ML-r2SCAN gives a Ca/β-Ga2O3(-201) Schottky contact a γ_int of -6.42 J m⁻².
ML-r2SCAN predicts that a TaSi2/SiGe(001) Schottky contact has a γ_int of 1.67 J m⁻².
ML-r2SCAN gives an ErAs/N-terminated diamond(110) Schottky contact a γ_int of 4.92 J m⁻².
ML-r2SCAN predicts that a ScCo/4H-SiC(000-1) Schottky contact has a γ_int of 1.52 J m⁻².
ML-r2SCAN gives a ReSi/ZnO(0001) Schottky contact a γ_int of -0.59 J m⁻².
ML-r2SCAN gives a Mg/InP(001) Schottky contact a γ_int of -0.34 J m⁻².
ML-r2SCAN predicts that a TaIr3/GaAs(001) Schottky contact has a γ_int of 1.35 J m⁻².
ML-r2SCAN predicts that an Au3Zn/ZnO(0001) Schottky contact has a γ_int of 0.74 J m⁻².
ML-r2SCAN gives Rh2Si on diamond(111) a γ_int of 3.69 J m⁻².
ML-r2SCAN predicts that an YAg/InP(001) Schottky contact has a γ_int of -1.62 J m⁻².
ML-r2SCAN predicts that a MgIr2/c-BN(110) Schottky contact has a γ_int of 3.71 J m⁻².
ML-r2SCAN gives a TaSi2/GaN(10-10) Schottky contact a γ_int of 1.91 J m⁻².
ML-r2SCAN predicts that a Cr3Si/BP(110) Schottky contact has a γ_int of 2.54 J m⁻².
ML-r2SCAN predicts that Ti2AlN on Ge(110) has a γ_int of -0.42 J m⁻².
ML-r2SCAN predicts that TiCo3 on AlP(001) has a γ_int of 0.95 J m⁻².
ML-r2SCAN gives Ti3Ir on AlGaSb2(001) a γ_int of 0.42 J m⁻².
ML-r2SCAN gives a Ga/ZnO(10-10) Schottky contact a γ_int of 0.52 J m⁻².
ML-r2SCAN predicts that a ZrCu5/GaN(10-10) Schottky contact has a γ_int of 0.49 J m⁻².
ML-r2SCAN predicts that Tm on α-Ga2O3(11-20) has a γ_int of -7.10 J m⁻².
ML-r2SCAN gives an Ir/AlN(0001) Schottky contact a γ_int of 2.60 J m⁻².
ML-r2SCAN gives a Hf5Si3/Si(111) Schottky contact, with interfacial Sb a γ_int of 1.06 J m⁻².
ML-r2SCAN gives a LaCu2/CdZnTe2(001) Schottky contact a γ_int of -1.16 J m⁻².
ML-r2SCAN predicts that a Pd2As/Si(001) Schottky contact, with interfacial Ti has a γ_int of -0.19 J m⁻².
ML-r2SCAN gives Zr2Pd on Ge(111) a γ_int of -0.52 J m⁻².
ML-r2SCAN gives a CoGa3/InGaP2(001) Schottky contact a γ_int of 0.73 J m⁻².
ML-r2SCAN predicts that a Zr5Ge3/c-BN(001) Schottky contact has a γ_int of 3.32 J m⁻².
ML-r2SCAN predicts that FeB4 on InGaP2(001) has a γ_int of 1.66 J m⁻².
ML-r2SCAN predicts that a HfGe2/CdS(10-10) Schottky contact has a γ_int of -0.49 J m⁻².
ML-r2SCAN predicts that a Ca5Sb3/SiGe(110) Schottky contact has a γ_int of 0.45 J m⁻².
ML-r2SCAN predicts that In on BP(110) has a γ_int of 1.34 J m⁻².
ML-r2SCAN gives a WSi2/InAs(110) Schottky contact a γ_int of 1.93 J m⁻².
ML-r2SCAN predicts that a NbGa3/CdTe(001) Schottky contact has a γ_int of 1.10 J m⁻².